Learned estimates of DFT results:

We ran ML-r²SCAN on the scandium gallium nitride Sc10Ga6N [P-31m, #162] and found that its binding energy per atom relative to free atoms (SOC included) is 4.43 eV per atom.